Task: estimate the ML-r²SCAN result for a (001)-oriented surface of Sn₄SiC₂ (Cmcm).
Answer: E_vac − EF 4.35 eV

Q: What does ML-r²SCAN on a learned potential's paths give for ruthenium vacancy hopping in Zr₂₇ReRu₆ (P3̄) (path: the easiest)?
A: The diffusion barrier is 2.09 eV.

Q: What does ML-r²SCAN+rVV10 with HSE06 band edges give for Sr₂GeSe₄(010)/RbNdO₂(101̄4) (remark: 4f levels left out)?
A: The valence band offset Ev(Sr₂GeSe₄) − Ev(RbNdO₂) is 0.58 eV.

Task: estimate the ML-r²SCAN+rVV10 with HSE06 band edges result for Cr on Cu's site in Cu2MgGeTe4 (I-42m) (remark: further charges may be stable).
Answer: ε(0/1+) − Ev 0.41 eV